1. Pa-3 RuS2(100) on F-43m GaP(111)B, fit 2: ML-r2SCAN+rVV10 with HSE06 band edges valence-band offset (RuS2 minus GaP) -0.67 eV
2. ZnSnP2(100)/CuInSe2(110) interface: ML-r2SCAN+rVV10 with HSE06 band edges valence-band offset (ZnSnP2 minus CuInSe2) -0.04 eV
3. Xe(100)/CuGaS2(110) interface: ML-r2SCAN+rVV10 with HSE06 band edges valence-band offset (Xe minus CuGaS2) -2.24 eV
4. Cs2Se3(110)/RbDyO2(10-14) interface, fit 2: ML-r2SCAN+rVV10 with HSE06 band edges (remark: 4f levels left out) valence-band offset (Cs2Se3 minus RbDyO2) 0.62 eV
5. SiO2(001) [P4_12_12]/ZnGeN2(100) interface: ML-r2SCAN+rVV10 with HSE06 band edges valence-band offset (SiO2 minus ZnGeN2) -2.03 eV
6. F-43m GaN(111)A on Pna21 ZnSiN2(100): ML-r2SCAN+rVV10 with HSE06 band edges valence-band offset (GaN minus ZnSiN2) 0.44 eV
7. Bi2O3(010)/Sb2TeSe2(0001) interface: ML-r2SCAN+rVV10 with HSE06 band edges valence-band offset (Bi2O3 minus Sb2TeSe2) -0.85 eV
8. Ag2MoO4(110)/Si(100) interface, fit 2: ML-r2SCAN+rVV10 with HSE06 band edges valence-band offset (Ag2MoO4 minus Si) -1.36 eV
9. Ba2ZrO4(001)/SrMg2Sb2(0001) interface: ML-r2SCAN+rVV10 with HSE06 band edges valence-band offset (Ba2ZrO4 minus SrMg2Sb2) -3.26 eV
10. BaSb2O6(10-12)/LaSF(001) interface: ML-r2SCAN+rVV10 with HSE06 band edges valence-band offset (BaSb2O6 minus LaSF) -1.97 eV
11. P4/nmm LaOCl(001) on P42/nmc ZrO2(101): ML-r2SCAN+rVV10 with HSE06 band edges valence-band offset (LaOCl minus ZrO2) 0.09 eV
12. PbZrO3(100)/CdSnP2(110) interface, fit 2: ML-r2SCAN+rVV10 with HSE06 band edges valence-band offset (PbZrO3 minus CdSnP2) -0.59 eV
13. LaOS(201)/Lu2O3(110) interface: ML-r2SCAN+rVV10 with HSE06 band edges valence-band offset (LaOS minus Lu2O3) 2.04 eV
14. BaSiO3(001)/Ba3Nb2O8(01-12) interface: ML-r2SCAN+rVV10 with HSE06 band edges valence-band offset (BaSiO3 minus Ba3Nb2O8) 0.11 eV
15. MgO(100)/LaSeF(0001) interface: ML-r2SCAN+rVV10 with HSE06 band edges valence-band offset (MgO minus LaSeF) -1.45 eV
16. I4/mmm Ba2ZnN2(001) on Pnma CaTiO3(100), fit 2: ML-r2SCAN+rVV10 with HSE06 band edges valence-band offset (Ba2ZnN2 minus CaTiO3) 3.41 eV